{"compound": "YP12OsRu3", "space_group": "Im-3, no. 204", "system": "neutral point defect V_Os, Os-rich regime", "method": "ML-r²SCAN", "formation energy [eV]": 3.28}
{"compound": "Ag3Sb on AlGaN2(0001)", "method": "ML-r²SCAN", "interface energy [J/m²]": 1.36}
{"compound": "CsF(100)/cubic C(100) heterostructure, lattice match 3", "method": "ML-r2SCAN+rVV10 with HSE06 band edges", "valence offset (film less substrate) [eV]": -0.53}
{"compound": "GaAgTeO4", "space_group": "R3c, no. 161", "method": "ML-r²SCAN", "static dielectric constant": 11.3}
{"compound": "hafnium zirconium tantalum silicide HfZrTa2Si2", "space_group": "I4mm, no. 107", "method": "ML-r²SCAN", "formation energy [eV per atom]": -0.72}
{"compound": "Ba3Sr2In10Bi8P12", "space_group": "P-1", "system": "Ba migration by the vacancy mechanism, charge: 2, path: the easiest", "method": "ML-HSE06 on a learned potential's paths", "migration barrier [eV]": 1.72}
{"compound": "potassium barium yttrium fluoride KBa12Y3F28", "space_group": "R-3, no. 148", "method": "ML-HSE", "predicted band gap [eV]": 0.56}
{"compound": "Hf5Au2As", "space_group": "Pbam", "system": "(210) surface", "method": "ML-r2SCAN+rVV10", "surface energy [J/m²]": 1.97}
{"compound": "Ca13Sc3Te6Pd3Se9", "space_group": "P21/m, no. 11", "method": "ML-HSE", "predicted band gap [eV]": 0.00}
{"compound": "Ba8ZnCuSn7Sb2O22", "space_group": "P21/m", "method": "ML-DD-r2SCANH with spin-orbit coupling", "predicted band gap [eV]": 1.87}
{"compound": "Y2C contact on GaN(000-1)", "method": "ML-r2SCAN with HSE06 band edges", "remark": "this method failed a lab check", "electron barrier [eV]": 0.37}
{"compound": "manganese aluminum cobalt telluride MnAl4Co6Te2", "space_group": "I4/mmm, no. 139", "system": "(111) facet", "method": "ML-r²SCAN", "surface energy [J/m²]": 1.22}
{"compound": "Nb(110) contact to 1L GaSe", "method": "ML-r2SCAN+rVV10", "unrelaxed work of separation [J/m²]": 3.68}
{"compound": "LaS contact on β-Ga2O3(-201)", "method": "ML-r2SCAN with HSE06 band edges", "remark": "this method failed a lab check", "electron barrier [eV]": -0.18}
{"compound": "a-Si0.5Y0.5O1.75", "method": "an ML model of a learned potential", "density [g/cm³]": 3.85}
{"compound": "Sn2V8Ga2Ti5Si3", "space_group": "C2/m, no. 12", "method": "ML-r2SCAN+rVV10, quasi-harmonic to first order", "mean linear thermal expansion at 300 K by r2SCAN [10⁻⁶/K]": 8.7}